The numbers that follow are not calculations or measurements: all are machine-learned estimates of what the specified method would give. Some random noise has been added.

For a system consisting of substitutional C at the boundary between Ge(001) and a film of amorphous La2O3 (remark: an idealized interface; a learned potential made the glass), the ML-r2SCAN energy of segregation (dopant at the optimal interface site minus dopant in the semiconductor) is -1.10 eV.
[ML-r2SCAN] The interface segregation energy (referenced to the dopant inside the semiconductor, negative if the best interface site attracts it) for the WNi4 (relaxed from COD 1523560)/Si(111) heterointerface hosting a substitutional Al atom (remark: an idealized interface) is about -1.3 eV.
What does ML-r2SCAN give for the segregation energy (energy change on moving the dopant from inside the semiconductor to its most stable interface site) of an interface between ScPd and Ge(111) containing Be substituting for Ge (remark: an idealized interface)? -1.4 eV.
ML-r2SCAN interfacial segregation energy for As on the Si sublattice where NiP meets Si(110) (remark: an idealized interface): about -0.3 eV.
Checked the ML-r2SCAN segregation energy (minimum dopant energy over interface sites minus its energy within the semiconductor) for a single Co interstitial at the buried interface of Lu3Si5-covered Ge(110) (remark: an idealized interface) and got -1.8 eV.
Our ML-r2SCAN estimate of the interfacial segregation energy for substitutional Al at the buried interface of amorphous Al2Ti2O7-covered Si(001) (remark: an idealized interface; a learned potential made the glass) is about -1.4 eV.
Checked the ML-r2SCAN energy of segregation (dopant at the optimal interface site minus dopant in the semiconductor) for the Sc_i defect at the Si(110) face beneath a layer of Sc2Pt (remark: an idealized interface) and got about -1.8 eV.
For one Ge atom in place of a host Si atom at the buried interface of ErSi-covered Si(110) (remark: an idealized interface), the segregation energy expected from ML-r2SCAN is about -0.1 eV.
For reference, the ML-r2SCAN segregation energy (energy change on moving the dopant from inside the semiconductor to its most stable interface site) for a single Nb interstitial at the junction of VGe2 (CrSi2 type) and SiGe(001) (remark: an idealized interface) is -2.7 eV.
What does ML-r2SCAN give for the dopant segregation energy (best interface site relative to the semiconductor interior, negative if the interface is preferred) of As substituting for Si at the junction of Ni2Ge and Si(110) (remark: an idealized interface)? -0.6 eV.
The ML-r2SCAN number for the interfacial segregation energy of substitutional S on the Si site at the interface of Si(111) with an overlayer of ErS (remark: an idealized interface) is -2.39 eV.
Q: What is the ML-r2SCAN interfacial segregation energy (energy at the preferred interface site, taking the semiconductor interior as zero) for Te at a site normally held by Si at the Si(110) face beneath a layer of Sr (remark: an idealized interface)? A: about -4.67 eV.
ML-r2SCAN puts the interfacial dopant segregation energy for substitutional Al at the interface that Ge(111) forms with Nb5Si3 (remark: an idealized interface) at -0.95 eV.
